Output of a DFT surrogate for materials that may not exist (not calculations).

Crystal & Symmetry & Theory & Bulk elastic modulus [GPa] \\
\hline
Be$_2$Sn$_3$Ru$_3$S$_5$ & Pmn2$_1$, No. 31 & ML-DFT (r2SCAN) & 119 \\